Learned estimates of DFT results for materials that may not exist:

MgZnTeSe (R3m), (11-20) surface plane, from the bulk band edges; ML-r²SCAN+rVV10; ionization potential (IP) 5.6 eV
P4/nmm LaCuOS(102) on Fd-3m Ge(110), fit 2; ML-r²SCAN+rVV10 with HSE06 band edges; VBM of LaCuOS relative to Ge -1.1 eV
Ta3Ru–a-SiO2 interface; ML-r2SCAN meta-GGA (remark: a learned potential made the glass); work of separation W_sep without relaxation 2.2 J/m²
K3La2NpS6 (C2/m), S vacancy, in the growth that favours it most; ML-r²SCAN with HSE06 band edges (remark: further charges may be stable); formation energy for EF in the middle of the band gap 0.9 eV
ScPd2Au8 (C2/m); ML-r2SCAN meta-GGA; direction-averaged coefficient of linear thermal expansion (CLTE) at room temperature 16 ×10⁻⁶ K⁻¹
orthorhombic RuAs2(010)/cubic PrN(100) interface, lattice match 2; ML-r²SCAN+rVV10 with HSE06 band edges (remark: 4f levels left out); VBM of RuAs2 relative to PrN -0.5 eV
Ba2NiMo4O10Cl2 (P-1), at 300 K; ML-r²SCAN+U; monoisotopic lattice thermal conductivity 4 W m-1 K-1
Hf3Ga–a-ZrO2 interface; ML-r2SCAN meta-GGA (remark: a learned potential made the glass; this method failed a lab check); effective work function of the metal on the dielectric 3.7 eV
a-TaDyO4 deposited on InGaAs2; ML-r²SCAN with hybrid band edges (remark: a learned potential made the glass; this method failed a lab check; 4f levels left out); conduction-band offset ΔEc (TaDyO4 relative to InGaAs2) 2.5 eV
crystalline Ni3ZrC4–a-Al2O3 interface, with 2 O/nm² at the interface; ML-r2SCAN meta-GGA (remark: a learned potential made the glass; this method failed a lab check); effective work function of the metal on the dielectric 4.1 eV
Hf-Cr-Al compound Hf2CrAl (Fm-3m), (2 1 1) surface plane; ML-r2SCAN meta-GGA; surface energy 2.0 J/m²
InP/Cd0.375Mg0.625S0.125Se0.6875Te0.1875 interface, strained to InP (001); ML-HSE06+SOC (remark: this method failed a lab check); CBM of Cd0.375Mg0.625S0.125Se0.6875Te0.1875 relative to InP 0.4 eV
vanadium rhenium germanide VRe4Ge4 (I4/mmm), (1 0 1) surface plane; ML-r2SCAN meta-GGA; work function φ 4.7 eV
NaLi6SbO6 (R-3m); ML-r²SCAN+U; ΔEf -2.1 eV per atom
GaSiSn2Ge2 (P-31m), (0001) surface; ML-r2SCAN meta-GGA; work function φ 4.6 eV
strontium magnesium zirconium nitride SrMg3ZrN4 (I41/a), Sr on the Mg site (SrMg); ML-r²SCAN with HSE06 band edges (remark: further charges may be stable); E(0/-) - E_VBM 3.4 eV
yttrium bismuth oxide Y3BiO3 (C2/m), H on the O site (HO); ML-r²SCAN with HSE06 band edges (remark: further charges may be stable); E(+/0) - E_VBM 0.0 eV
cuspidine-type Gd4Ga2O9; ML-HSE06 hybrid DFT; high-frequency dielectric constant ε∞ 3.6
ErNi2Ga (Pnma), (201) surface; ML-r2SCAN meta-GGA; work function φ 3.8 eV
amorphous magnesium silicon scandium oxynitride (Si/(Mg+Si+Sc) = 0.39, Sc/(Mg+Si+Sc) = 0.2, N/(N+O) = 0.37); ML-r2SCAN meta-GGA (remark: a learned potential made the glass); ΔEf -2.4 eV per atom
CsVOF3 (Pbam); ML-r²SCAN+U; incompressibility 31 GPa
YMg15Cu2Mo3Rh18 (Pmma); ML-r2SCAN meta-GGA; ρ(300 K) 20 uOhm cm
amorphous lanthanum zirconium oxynitride (Zr/(La+Zr) = 0.15, N/(N+O) = 0.42); ML-r²SCAN+rVV10 (remark: a learned potential made the glass); energy of formation -2.7 eV per atom
Ag2Sc2HfS6 (P3121), at 300 K; ML-r2SCAN meta-GGA; monoisotopic lattice thermal conductivity 0.9 W m-1 K-1